Crystal & Space group & Theory & Remark & Result \\
\hline
amorphous SiO₂/HfO₂ with a mixed-oxide dipole layer (75% Ra, 25% Cs) & - & ML-r²SCAN & a learned potential made the glass; this method failed a lab check; the HfO2 is largely crystalline & threshold voltage shift ΔVth -1.472 V \\
monolayer WSSe (S side down) on Hf(10-10) & - & ML-r2SCAN+rVV10 with HSE06 band edges & this method failed a lab check & Schottky barrier Φn 0.92 eV \\
F₂In₂STe & Pnma & ML-r²SCAN & - & modulus of rigidity 16.9 GPa \\
BrLa₂NaSSi₂ & R3m & ML-r²SCAN & - & K0 43.0 GPa \\
Si0.3125Ge0.65625Sn0.03125/Si0.8125Ge0.15625Sn0.03125 on Si0.625Ge0.375(001) & - & ML-HSE06 + SOC & this method failed a lab check & conduction band discontinuity ΔEc (positive if higher in Si₀.₈₁₂₅Ge₀.₁₅₆₂₅Sn₀.₀₃₁₂₅) -0.27 eV \\
GdTlI10Cl2 & C2 & ML-HSE & - & predicted electronic band gap 2.11 eV \\
KNdTe₃Zn & Cmcm & ML-r2SCAN and r2SCAN+rVV10 & - & static dielectric constant ε0 12.7 \\
Al0.0625Ga0.9375N/Mg0.125Cd0.125Zn0.75O on MgO(0001) & - & ML-HSE06 + SOC & this method failed a lab check & conduction band discontinuity ΔEc (positive if higher in Mg₀.₁₂₅Cd₀.₁₂₅Zn₀.₇₅O) -0.59 eV \\